Formula	Space group	Theory	Result
monoclinic lanthanum disilicate (011)/cubic zinc sulfide (110) interface	-	ML-r²SCAN+rVV10	interface dipole -2.67 eV
NdInO3 perovskite	-	ML-r²SCAN+U	hole density of states mass 2.75 m_e
Si15RuPt2C18	C2/c, #15	ML-r²SCAN+rVV10	cohesive energy 6.53 eV/atom
Ca8Sb5Cl	I-4, #82	ML-r²SCAN+rVV10 shifted to the HSE06 gap	refractive index at 589 nm (along c) 3.96